Output of a DFT surrogate for real and hypothetical materials (not first-principles results).

ML-r2SCAN with HSE06 band edges run on TaSn2 on InP(001) (remark: this method failed a lab check) finished: electron barrier height = 0.45 eV